Estimates, from a fitted model

# ML-estimated fundamental band gap [eV]; ML-estimated point of fusion [K]; ML-estimated enthalpy of formation [eV per atom]; ML-estimated indentation hardness [GPa]
Rb₂SrP₄O₁₂ 7.44, 1144, -2.69, 3.17
RbErZn₂Cl₂O₃ 5.30, 1282, -2.43, 2.63
K2SnI5.8Br0.2 1.46, 654, -0.99, 0.57
K₀.₈Sn₁.₆Se₀.₅S₁.₅ 1.67, 864, -0.76, 0.92
GaCdAsS 1.67, 1383, -0.59, 3.51
ZnIn₂Se₀.₈₉Te₃.₁₁ 1.49, 1147, -0.52, 1.66
YTa2NO5 2.54, 2143, -3.02, 10.2
K₄CdI₆ 4.10, 749, -1.45, 0.372
AgHg₂AlS₄ 1.66, 1157, -0.54, 1.42
V₀.₂Si₀.₈O₂ 3.33, 1503, -2.96, 9.8
CaZrO₀.₁₃S₂.₈₇ 2.17, 1618, -2.10, 3.43
Rb₂ZnSe₂ 3.39, 1094, -1.23, 0.77
AgCdAsSe₃ 1.57, 800, -0.29, 1.28
Ba0.96Mn0.04O 3.52, 1961, -2.82, 3.33
Sr₀.₉₈Ba₀.₀₂ZrO₃ 5.56, 2887, -3.67, 9.1
Ba₀.₆Sr₀.₄Si₂ 1.21, 1471, -0.46, 4.39